Output of a DFT surrogate for real and hypothetical materials (not simulated directly)

[ML-r2SCAN] LaNiCu2 (space group Cmcm): Fermi-level density of states = 0.490 per eV per atom
[ML-r2SCAN] MgNi2PtAu4 (space group P-4m2): energy of cohesion = 3.93 eV per atom
[ML-r²SCAN with HSE06 band edges] Ba9Co2Zn4O14 (space group C2/m), vacant cobalt site (Va_Co) (remark: further charges may be stable): acceptor level (-1/0) below Ec = 1.57 eV
[ML-r²SCAN + spin-orbit coupling] CsNa2TeCl (space group Cmcm): conduction-band spin splitting Δc = 0.0 meV
[ML-r²SCAN+rVV10] P42/nmc ZrO2(001) on Pa-3 PtP2(100): interface dipole = -0.75 eV
[ML-r2SCAN] YNi4Au (space group F-43m): K = 160 GPa
[ML-r²SCAN+U] Ba3Ra3Mn6Co4O29 (space group P-3), at 300 K: coherences' conductivity κC as a percentage of total lattice thermal conductivity = 13.1
[ML-r2SCAN] LaSiSbO6 (space group P312): elastic constant C12 = 144 GPa
[ML-r2SCAN] La6CuS5 (space group C2/m): energy of cohesion = 5.59 eV per atom
[ML-r2SCAN] Sr2MoPd (space group P4/mmm): reflectivity at 450 nm = 49.9 %
[ML-r²SCAN+U shifted to the HSE06 gap] Ca3Ta4Fe3Mo2O24 (space group Cm): direct absorption edge (α = 1 μm⁻¹) = 2.92 eV
[ML-r2SCAN] Sr2Ti5Cu4Au (space group Ibam): reflectance dip wavelength = 476 nm
[ML-r²SCAN+rVV10] Pt (001)/Ti2N (110) (remark: this method failed a lab check): work of adhesion (limited to the metal's work of cohesion) = 4.73 J/m^2
[ML-r²SCAN+rVV10] Sr6Bi2SiN (space group P21/c): elastic anisotropy (universal index) = 0.277
[ML-r2SCAN] Sn(TeO3)2 (space group Pa-3): vibrational free energy at 200 K = 50.4 meV per atom
[ML-r²SCAN+rVV10 shifted to the HSE06 gap] NaNbOBr4 (space group C2): direct absorption edge (α = 10 μm⁻¹) = 2.95 eV